Machine-learning estimates, not calculations

Crystal & Symmetry & System & Functional & Remark & Result \\
\hline
zinc-blende cadmium telluride & - & beryllium at the cadmium position neighboring calcium at the cadmium position & ML-predicted HSE06 & - & E$_{bind}$ (positive means attraction) for (Be$_\text{Cd}$–Ca$_\text{Cd}$)$^{×}$ formed from Be$_\text{Cd}^{×}$ + Ca$_\text{Cd}^{×}$ 0.14 eV \\
zinc-blende indium(III) phosphide & - & phosphorus-on-indium antisite defect neighboring sodium at an interstitial site & ML-predicted HSE06 & - & E$_{bind}$ (positive means attraction) for (P$_\text{In}$–Na$_\text{i}$)$^{••}$ formed from P$_\text{In}^{•}$ + Na$_\text{i}^{•}$ -0.16 eV \\
cubic cerium dioxide & - & boron at the cerium position neighboring zirconium at the cerium position & estimated HSE06 & - & E$_{bind}$ (positive means attraction) for (B$_\text{Ce}$–Zr$_\text{Ce}$)$^{••}$ formed from B$_\text{Ce}^{•}$ + Zr$_\text{Ce}^{•}$ 0.58 eV \\
low quartz (silicon dioxide) & - & phosphorus at the oxygen position neighboring a silicon vacancy defect & ML-estimated HSE06 & - & E$_{bind}$ (positive means attraction) for Fermi energy at the valence band edge 11.7 eV \\
zinc-blende gallium(III) phosphide & F-43m & sulfur at the phosphorus position neighboring carbon at an interstitial site & ML-predicted HSE06 & - & E$_{bind}$ (positive means attraction) for neutral pair from neutral constituents 1.59 eV \\
diamond-cubic germanium & Fd-3m & substitutional indium neighboring substitutional tellurium & ML-estimated HSE06 & - & E$_{bind}$ (positive means attraction) for Fermi energy at the valence band edge 0.89 eV \\
cubic indium(III) oxide & Ia-3 & diffusion of the C$_\text{O}$-Vac$_\text{O}$ complex, bixbyite, neutral charge state & ML-HSE06 & - & migration barrier 2.15 eV \\
cubic Y2O3 & Ia-3 & interstitial K next to interstitial O & ML-HSE06 & - & E$_{bind}$ (positive means attraction) for neutral pair from neutral constituents 3.49 eV \\
m-zirconium dioxide & - & hafnium at the zirconium position neighboring tungsten at the zirconium position & ML-HSE06 & shallow levels aren't counted & charge-state transition level (+1/+2) referenced to the VBM 2.94 eV \\
hexagonal lanthana & P-3m1 & manganese at the lanthanum position neighboring phosphorus at the oxygen position & surrogate HSE06 & - & E$_{bind}$ (positive means attraction) for (Mn$_\text{La}$–P$_\text{O}$)′′′′ formed from Mn$_\text{La}$′′′ + P$_\text{O}$′ 0.44 eV \\
wurtzite gallium(III) nitride & - & oxygen at the nitrogen position neighboring beryllium at an interstitial site & ML-predicted HSE06 & shallow levels aren't counted & charge-state transition level (+1/+3) under the CBM 0.64 eV \\
rutile SnO2 & P42/mnm & B on Sn's site next to interstitial K & surrogate HSE06 & - & E$_{bind}$ (positive means attraction) for (B$_\text{Sn}$–K$_\text{i}$)$^{••}$ formed from B$_\text{Sn}^{•}$ + K$_\text{i}^{•}$ 0.49 eV \\